Approximate values: calculated results with some random noise added.

In the case of the Zn-on-Al or Zn-on-Ga substitutional defect at the interface of AlAs on (001) GaAs (1.56×10¹⁴ per cm²), the partitioning energy (bulk AlAs minus bulk GaAs) from approximate r²SCAN is 0.2 eV.
In the approximate HSE06 description of Al on Si's site next to Zr on Si's site in alpha-quartz SiO2 (P3221), the pairing energy (neutral defects, positive means attraction) is about -0.20 eV.
Question: For vacancy-mediated titanium diffusion on the cadmium sublattice in zinc-blende cadmium telluride (charge state 0), what is the 3D migration barrier in approximate r²SCAN? Answer: 1.3 eV.
The approximate r²SCAN acceptor level (0/−) above Ev for the (F_O + Zr_Hf) complex in monoclinic hafnium dioxide is about 4.19 eV.
